{"compound": "cubic intermetallic ScCo4Au", "space_group": "F-43m, no. 216", "method": "ML-r2SCAN", "N(EF) [per eV per atom]": 0.9}
{"compound": "orthorhombic calcium indium carbide (Ca7InC4)", "space_group": "Pbam, no. 55", "method": "ML-r2SCAN", "N(EF) [per eV per atom]": 0.34}
{"compound": "Sr2PdPt4Si3", "space_group": "P-4m2", "method": "ML-r2SCAN", "N(EF) [per eV per atom]": 0.50}
{"compound": "cubic TiSiNiZn", "space_group": "F-43m, no. 216", "method": "ML-r2SCAN", "N(EF) [per eV per atom]": 0.37}
{"compound": "hexagonal intermetallic Al5Co4Cu", "space_group": "P-6m2, no. 187", "method": "ML-r2SCAN", "N(EF) [per eV per atom]": 0.31}
{"compound": "cubic Mg3GeN", "space_group": "Pm-3m, no. 221", "method": "ML-r2SCAN", "N(EF) [per eV per atom]": 0.49}
{"compound": "orthorhombic intermetallic Mn2NbRu3", "space_group": "Cmmm, no. 65", "method": "ML-r2SCAN", "N(EF) [per eV per atom]": 0.41}
{"compound": "orthorhombic intermetallic La3ZrCo2", "space_group": "Pmc21, no. 26", "method": "ML-r2SCAN", "N(EF) [per eV per atom]": 0.9}
{"compound": "monoclinic intermetallic Ba2Ca5Zn3Cu2", "space_group": "Pm, no. 6", "method": "ML-r2SCAN", "N(EF) [per eV per atom]": 0.7}
{"compound": "rhombohedral nickel platinum arsenide (Ni2PtAs4)", "space_group": "R-3m, no. 166", "method": "ML-r2SCAN", "N(EF) [per eV per atom]": 0.34}
{"compound": "Sr6Sb3AsPt2C3", "space_group": "Cmcm", "method": "ML-r2SCAN+rVV10", "N(EF) [per eV per atom]": 0.23}
{"compound": "cubic Mn9Si7NiSbPd28", "space_group": "F-43m, no. 216", "method": "ML-r2SCAN", "N(EF) [per eV per atom]": 0.31}
{"compound": "cubic intermetallic Hf2ZrPt12Rh", "space_group": "Pm-3n, no. 223", "method": "ML-r2SCAN", "N(EF) [per eV per atom]": 0.64}
{"compound": "monoclinic Ni36Ga10Al3La2Se3", "space_group": "P2/m, no. 10", "method": "ML-r2SCAN", "N(EF) [per eV per atom]": 0.55}
{"compound": "tetragonal intermetallic Mg3Ni4Ag", "space_group": "P4/mmm, no. 123", "method": "ML-r2SCAN", "N(EF) [per eV per atom]": 0.41}
{"compound": "tetragonal intermetallic RhPd2Ga3", "space_group": "P4/mmm, no. 123", "method": "ML-r2SCAN", "N(EF) [per eV per atom]": 0.34}
{"compound": "tetragonal intermetallic CaNi2Ga2", "space_group": "I4/mmm, no. 139", "method": "ML-r2SCAN", "N(EF) [per eV per atom]": 0.55}
{"compound": "orthorhombic intermetallic Sc6Cu5Ag", "space_group": "Cmmm, no. 65", "method": "ML-r2SCAN", "N(EF) [per eV per atom]": 0.63}
{"compound": "orthorhombic Zr3Y4Te4As2N", "space_group": "Pmmm, no. 47", "method": "ML-r2SCAN+rVV10", "N(EF) [per eV per atom]": 0.39}
{"compound": "monoclinic barium platinum germanide (BaPt2Ge2)", "space_group": "C2/m, no. 12", "method": "ML-r2SCAN", "N(EF) [per eV per atom]": 0.27}
{"compound": "ScAlP2", "space_group": "P-31m", "method": "ML-r2SCAN+rVV10", "N(EF) [per eV per atom]": 0.09}
{"compound": "hexagonal CuY4N2Se", "space_group": "P-6m2, no. 187", "method": "ML-r2SCAN", "N(EF) [per eV per atom]": 0.45}
{"compound": "monoclinic Mn2HTe4", "space_group": "C2/m, no. 12", "method": "ML-r2SCAN", "N(EF) [per eV per atom]": 0.34}
{"compound": "orthorhombic manganese cobalt silicide (MnCo3Si2)", "space_group": "Imma, no. 74", "method": "ML-r2SCAN", "N(EF) [per eV per atom]": 0.21}